Machine-learning estimates, not calculations

Calculations on indium bismuthide (001) [P4/nmm] on gold(110) [Fm-3m] with estimated r2SCAN+rVV10 yield a work of separation of 1.2 J m-2.